ML estimates for materials that may not exist (not first-principles results):

[ML-r2SCAN+rVV10] triclinic I10 Ru1 Y6(0 1 0) surface [P-1], from the bulk band edges: ionization potential = 4.06 eV
[ML-r2SCAN] monoclinic Ba6 Pd1 [C2]: bulk modulus K = 9.7 GPa
[ML-r2SCAN+D3] amorphous As27Ge7Te66 (remark: a learned potential made the glass): predicted band gap excluding tail states = 0.98 eV
[ML-r2SCAN] Cu2MnAlSeTe3 [P1]: E_form = -0.42 eV per atom
[an ML model of a dielectric-dependent hybrid + spin-orbit coupling] NaTa0.25Sb0.75O3/KTaO3 on KNbO3(001) (remark: this method failed a lab check): barrier height for holes going from NaTa0.25Sb0.75O3 to KTaO3 = -0.27 eV
[ML-r2SCAN] trigonal K2 Mn1 P2 S6 [P3m1]: r2SCAN-calculated ε_inf = 4.39
[ML-r2SCAN with HSE06 band edges] Li2BaSnTe4 [I-42m], Sn on Li's site (remark: further charges may be stable): (-1/0) level relative to the valence band maximum = 1.27 eV
[ML-r2SCAN] Bi4V2O11 [P-1], (010) surface, from the bulk band edges: ionization potential = 6.60 eV
[ML-r2SCAN+rVV10] orthorhombic Ge4 Mg1 O12 Y2(0 2 3) surface [Cmme]: surface formation energy = 1.42 J m⁻²
[ML-r2SCAN] hexagonal Se2 Sn1 [P6_3/mmc], Cl(Se) (remark: further charges may be stable): (-1/0) level relative to the valence band maximum = 1.27 eV
[ML-PBEsol] monoclinic Ag1 Nd2 Ru1(2 0 -1) surface [P2_1/m]: work function φ = 3.06 eV
[ML-r2SCAN] monoclinic As3 Ga2 In1 [Cc]: average linear thermal expansion coefficient at 300 K = 6.2 ppm/°C